A fitted model's guesses for known or invented materials (not calculations)

Formula  Space group  Theory  Vibrational free energy F_vib at T = 100 K [meV/atom]
ZrGa6Ge6  P6/mmm  ML-r²SCAN  22
CdCoMoO6  P-31c  ML-r2SCAN+U  69
MgZrPd₂Bi₂  I4̄2d  ML-r²SCAN  19
AgCd₂GaO₄  P2₁2₁2  ML-r2SCAN+rVV10  47
Hf3ZrC2Te2  P3m1  ML-r²SCAN  40
LiCdWF8  I-4  ML-r2SCAN+U+rVV10  50
Mg₁₀Zn₅Ga₄N₁₃  I4/mmm  ML-r²SCAN  62
Cu₂HgSnO₃Se  Cm  ML-r2SCAN+rVV10  38
Sc₂NbSe₆  C2/m  ML-r2SCAN+rVV10  24
Ba₂CaIn₂As₄  C2/m  ML-r2SCAN+rVV10  15
AgIn₃P₂Te₂  P4̄m2  ML-r2SCAN+rVV10  20
CaSn₂GaF₈  P1  ML-r²SCAN  38